Approximate values: calculated results with some random noise added.

Approximate PBE0 | N on O's site next to a vacancy of O in InGaZnO4 (P2/m, an ordered alloy) | trap level Et − Ev (1−/1+) | about 3.07 eV
Modelling the S_C-Sc_Si complex in 4H-SiC (No. 186) (remark: at or just beyond a band edge in HSE06) with approximate r²SCAN, one finds that the trap level Et − Ev (1−/1+) is 2.79 eV.
Modelling the Sn_Ge-F_i complex in zinc-blende SiGe (No. 216, alloy with ordered site occupancy) (remark: Sn_Ge(0) can rearrange into a lower defect; F_i(+1) can rearrange into a lower defect; F_i can rearrange into a lower defect) with approximate HSE, one finds that the Eb for (Sn_Ge-F_i) (q = +1) from Sn_Ge (q = 0) + F_i (q = +1) (energy cost of separating the pair) is -0.16 eV.
Approximate r²SCAN trap level Et − Ev (5−/3−) for the F_O-v_Hf complex in HfSiO4 (No. 141) (remark: F_O–v_Hf(-5) has rearranged away from the named sites; the host may rearrange around F_O–v_Hf(-5); F_O–v_Hf(-5) may not be converged): about 5.96 eV.
Next is diffusion of the W_Ta-v_Ta complex in Ta (No. 229, bcc), where approximate r²SCAN puts the Q (diffusion) at 4.62 eV.
Result for BaHf0.75Ge0.25O3/PbHfO3 grown on PbHfO3(001), approximate dielectric-dependent hybrid with spin–orbit coupling level, valence band offset ΔEv (positive if lower in the second layer): -1.13 eV.
This section concerns the O_N-H_i complex in hexagonal GaN, whose metastable trap level Et − Ev (0/1+) in approximate r²SCAN is 0.60 eV.
Estimated valence band offset ΔEv (positive if lower in the top layer) for a BiOCl/ZrNCl van der Waals heterostructure (remark: this method failed a lab check: barrier for holes) (approximate r2SCAN+rVV10 with HSE06 band edges): about 0.76 eV.
The approximate HSE functional places the trap level Et − Ev (2−/0) for the O_N-O_N complex in β-Si3N4 (remark: the host may rearrange around O_N–O_N(-2)) at about 4.3 eV.
In the approximate r²SCAN description of the Cl_O-Zn_Al complex in α-Al2O3, the trap level Et − Ev (0/1+) is about -0.07 eV.
The approximate r²SCAN functional places the upper bound on the 3D migration barrier for Mo migration by the interstitial mechanism in ZrSiO4 (I41/amd, zircon-type, charge +6) at 3.3 eV.
The value we adopt for the approximate r²SCAN highest saddle-point energy for solute jumps of diffusion of the Sc_Mg-v_Mg complex in MgO (No. 225, rock-salt, 1- charge state) is 3.15 eV.
Turning to a Σ17(410) grain boundary in Cu with S at interstitial sites 1 and 3, the approximate r²SCAN E_seg per defect amounts to about -1.32 eV.
We consider N_O in tetragonal rutile SnO2 (remark: N_O(+4) may not be converged; the host may rearrange around N_O(+4)), for which the approximate PBE0 trap level Et − Ev (0/4+) is about 0.37 eV.
Using approximate r2SCAN (VASP, on a learned potential's structure, mesh ang: 32), we find that the E_seg per defect for a Σ5(210) grain boundary in Cu with C in hole 1 is about -1.02 eV.
The Eb for (C_O-Nb_Hf) (q = +4) from C_O (q = +3) + Nb_Hf (q = +1) (energy cost of separating the pair) obtained with approximate HSE for the C_O-Nb_Hf complex in m-HfO2 is -0.6 eV.
Based on approximate r²SCAN, the energy of segregation to the interface from within AlN for the AlN/GaN(0001) heterostructure with an interfacial N atom replaced by Te (2.85·10¹⁴ at./cm²) is estimated at -1.42 eV.
